Surrogate-model predictions

ML-predicted r²SCAN+rVV10 predicts that I4/mcm Mo2B (101)/P4/mmm PdHg (110) has a work of separation W_sep of 2.91 J/m^2.
ML-predicted r²SCAN+rVV10 gives P4/mmm PdHg (110)/P6/mmm MgB2 (10-10) a work of separation W_sep of 2.32 J/m^2.